Rough figures, taken from calculations and perturbed at random

| formula | space group | system | theory | remark | transition level above valence band (+7/+5) [eV] |
|---|---|---|---|---|---|
| HfO2 | Pca21 | N on O's site | approximate HSE06 | the host may rearrange around N_O(+7); N_O(+7) may not be converged; the host may rearrange around N_O(+5); N_O(+5) may not be converged | 0.25 |